{"compound": "Tl(0001) on ZnTiO3(0001) (ilmenite structure)", "method": "ML-r2SCAN+rVV10", "remark": "this method failed a lab check", "work of separation (WoS) [J m⁻²]": 0.73}
{"compound": "lead(111)/vanadium nitride (001) interface", "method": "ML-r2SCAN+rVV10", "remark": "this method failed a lab check", "work of separation (WoS) [J m⁻²]": 0.85}
{"compound": "Cu3Au(111) on MoB2(01−12) (rhombohedral MoB2 structure)", "method": "ML-r2SCAN+rVV10", "remark": "this method failed a lab check", "work of separation (WoS) [J m⁻²]": 3.08}
{"compound": "iridium(111)/potassium tantalate (110) interface", "method": "ML-r2SCAN+rVV10", "remark": "this method failed a lab check", "work of separation (WoS) [J m⁻²]": 0.96}